Neural-network predictions

According to ML-r²SCAN, MnPd5In2 (space group Fmmm) has a shear modulus of 49 GPa.